Neural-network predictions for known or invented materials (not first-principles results).

ZnY2F8 in Fmm2 by ML-r2SCAN meta-GGA -> effective mass of a hole (m*h) 6.7 m₀
C12H8Ag3N3O7 in P-1 by ML-r2SCAN+rVV10 -> effective mass of a hole (m*h) 7.9 m₀
SmSbO4 in P2_1/c by ML-r2SCAN meta-GGA -> effective mass of a hole (m*h) 4.5 m₀
Ni7Br12 in P4/nbm by ML-r2SCAN meta-GGA -> effective mass of a hole (m*h) 2.89 m₀